Q: What does ML-r2SCAN meta-GGA give for the (101) surface of Tb2TiO5 (Pnma) (from the bulk band edges) (remark: 4f levels left out)?
A: The ionization potential is 6.3 eV.

Task: estimate the ML-r2SCAN meta-GGA result for Sc₅Al₂GaB (No. 63).
Answer: predicted electronic band gap 0.0 eV

Task: estimate the ML-HSE06 hybrid DFT result for F replacing O (F(O)) in Sr₄SbAsO₉ (No. 216) (remark: further charges may be stable).
Answer: (0/+) CTL above the VBM 3.0 eV

Q: What does ML-r2SCAN meta-GGA give for LaAlAg (No. 189)?
A: The free-carrier plasma frequency is 2.8 eV.

Task: estimate the ML-r2SCAN meta-GGA result for Sc₅RuRh₄ (No. 123).
Answer: ΔHf -1.0 eV atom⁻¹

Q: What does ML-r2SCAN meta-GGA give for Sc₅Si₄ (No. 82)?
A: The free-carrier plasma frequency is 1.7 eV.

Task: estimate the ML-r2SCAN meta-GGA result for CsHg₂VBr₈ (No. 2).
Answer: shear modulus of elasticity 5 GPa

Q: What does ML-r2SCAN+rVV10 give for P63/mmc InSe(0001) on C2/m Gd3BiO3(100) (remark: this method failed a lab check)?
A: The separation work is 0.6 J m-2.

Task: estimate the ML-r2SCAN+rVV10 with HSE06 band edges result for Fm-3m Au(110) on Cmc21 Ag2GeS3(010) (remark: this method failed a lab check).
Answer: Schottky barrier Φn 0.8 eV

Q: What does ML-r2SCAN meta-GGA give for a neutral Y vacancy in YGa24Al7N32 (P1) (Y-rich)?
A: The E_f is 8.2 eV.

Q: What does ML-HSE06 hybrid DFT give for the (110) surface of Rb2Ti2O5 (Cmce) (from the bulk band edges)?
A: The ionization potential is 6.3 eV.

Task: estimate the ML-HSE06 hybrid DFT result for LaAl₂As₂ (No. 166).
Answer: predicted electronic band gap 0.0 eV

Q: What does ML-r2SCAN meta-GGA give for a VPt/ZnSe(001) Schottky contact?
A: The specific interfacial energy is 1.2 J m-2.

Task: estimate the ML-r2SCAN+rVV10 with HSE06 band edges result for the Fm3̄m Mg₂Ge(111)/P3₁21 BeF₂(101̄0) heterointerface.
Answer: valence band offset (Mg₂Ge relative to BeF₂) 7.0 eV

Task: estimate the ML-r2SCAN meta-GGA result for the (100) C₁₇H₁₆N₂ surface (No. 80).
Answer: specific surface energy 0.1 J m-2

Task: estimate the ML-r2SCAN meta-GGA result for Cr₃RuRh₂ (No. 123).
Answer: predicted electronic band gap 0.0 eV

Q: What does ML-r2SCAN meta-GGA give for the a-Al₂O₃–crystalline Nb₃MoC₄ interface, with 2 interfacial O atoms per nm² (remark: a learned potential made the glass; this method failed a lab check)?
A: The effective work function is 5.1 eV.

Task: estimate the ML-r2SCAN+rVV10 with HSE06 band edges result for TiSe₂/single-layer HfSe₂ (remark: this method failed a lab check).
Answer: Schottky barrier Φn 0.7 eV

Task: estimate the ML-r2SCAN with HSE06 band edges result for a NbGa₃/CdS(0001) Schottky contact (remark: this method failed a lab check).
Answer: Schottky barrier Φn 0.1 eV

Task: estimate the ML-HSEsol result for Na2Ti3Ni3H4Pb3Au2 (F-43m) (remark: without LO-TO splitting).
Answer: ω_max(Γ) 1207 1/cm

Q: What does ML-HSE06+SOC give for a Si₁₋ₓGeₓ (x = 0.3125)/Si₁₋ₓGeₓ (x = 0.28125) heterostructure on a (110) Ge substrate (remark: this method failed a lab check)?
A: The valence band offset (Si₀.₆₈₇₅Ge₀.₃₁₂₅ relative to Si₀.₇₁₈₇₅Ge₀.₂₈₁₂₅) is 0.0 eV.

Q: What does ML-HSE06 hybrid DFT give for Mn3Hg6Sb3Se12Br2Cl (P-1)?
A: The predicted electronic band gap is 1.7 eV.

Task: estimate the ML-r2SCAN+U result for SrCr₂(SO₃)₄ (No. 10).
Answer: hole effective mass mh* 9 m0

Q: What does ML-r2SCAN meta-GGA give for a neutral Si vacancy in Nb3Si2 (P4/mbm) (Si-rich)?
A: The E_f is 2.4 eV.